Estimated by a model fitted to DFT

Within surrogate r2SCAN+rVV10, a Cu2HgSiTe4 (001) (I-42m)/MoTe2 (0001) (P63/mmc) stack is found to have an interface separation energy of 0.3 J/m2.
Within surrogate r2SCAN+rVV10, an Ir (100) (Fm-3m)/Bi2O2Te (112) (I4/mmm) stack (remark: this method failed a lab check: work of separation) is found to have an interface separation energy of 2.5 J/m2.